Rough figures, taken from calculations and perturbed at random.

The predicted segregation energy with respect to a bulk site for C in a void on the film side of the a-Ti0.50Si0.50/Si interface (sample 7, site 1, coordinated by 2 Ti and 2 Si), using approximate r2SCAN (VASP, relaxed), is -1.0 eV.
For the indium dopant replacing silicon at site 4 of atomic plane 2 (coordinated by 4 Si) at the interface between silicon and amorphous Ti0.50Si0.50, sample 24, the segregation energy with respect to a bulk site expected from approximate r2SCAN (VASP, relaxed) is -0.54 eV.
The segregation energy with respect to a bulk site that approximate r2SCAN (VASP, relaxed, spin orbit: False) assigns to the B-for-Si substitution in layer 2 of a-Hf0.50Si0.50/Si interface sample 1 (site 4, NN: 1 Hf + 4 Si) is -0.99 eV.
Within the approximate r2SCAN (VASP, relaxed, force limit: 0.01, spin orbit: False) approximation, the segregation energy with respect to a bulk site for In_Si at the a-Ti0.50(Si,Ge)0.50/Si0.5Ge0.5 interface (wide sample 7, layer 4, site 1, nearest neighbors: 2 Ge, 2 Si) takes the value about -0.09 eV.
Within the approximate HSE06 (VASP, unrelaxed, k points: 4) approximation, the segregation energy with respect to a bulk site for the Se-for-Ge substitution at plane 4, site 3 (1 Ge + 3 Si coordination) in a-Ti0.33(Si,Ge)0.67-on-Si0.5Ge0.5 contact sample 4 takes the value -0.47 eV.
For a-Ti0.50Si0.50/Si (wide contact sample 1, dopant: Sb_Si, plane 5, site 8, NN: 4 Si), approximate HSE06 (Ansatz, unrelaxed, spin orbit: False) gives the segregation energy with respect to a bulk site as about -0.4 eV.
The approximate r2SCAN (Ansatz, unrelaxed, k points: 4, spin orbit: False) segregation energy with respect to a bulk site for sample 4 of the Si/amorphous Hf0.50Si0.50 junction with Si replaced by B at site 1 of the film (neighbour shell of 3 Hf and 3 Si) is -0.83 eV.
In this work, the segregation energy with respect to a bulk site for substitutional Sn on Si site 1 (1 Ge and 3 Si neighbors) in layer 2 of the a-Ti0.50(Si,Ge)0.50/Si0.5Ge0.5 interface (sample 13) at the approximate HSE06 + spin-orbit coupling level is about -0.03 eV.
We consider As replacing Ge on the amorphous side of the Ti0.50(Si,Ge)0.50/Si0.5Ge0.5 contact (site 24 of wide sample 6, 7-fold Ti coordination), for which the approximate r2SCAN (VASP, relaxed, force limit: 0.01) segregation energy with respect to a bulk site is -1.5 eV.
For Se for Ge in the film (site 1, with 5 Ti and 1 Ge as neighbours) at a contact of amorphous Ti0.50(Si,Ge)0.50 on Si0.5Ge0.5, wide sample 3, the segregation energy with respect to a bulk site at the approximate r2SCAN (VASP, unrelaxed) level of theory is -3.03 eV.
Method: approximate r2SCAN (VASP, unrelaxed); property: segregation energy with respect to a bulk site; structure: In for Ge in plane 1 (site 7, with 3 Ti, 2 Ge and 1 Si as neighbours) at a contact of amorphous Ti0.50(Si,Ge)0.50 on Si0.5Ge0.5, wide sample 3; value: -1.3 eV.
Density functional theory with approximate HSE06 + spin-orbit coupling puts the segregation energy with respect to a bulk site for Ga for Si in plane 3 (site 1, with 4 Si as neighbours) at a contact of amorphous Ti0.33Si0.67 on Si, sample 2 at about -0.54 eV.
Turning to B in a void on the film side of the a-Ti0.33Si0.67/Si interface (sample 4, site 3, neighbors: 1 Si), the approximate r2SCAN (VASP, relaxed) segregation energy with respect to a bulk site amounts to -0.5 eV.
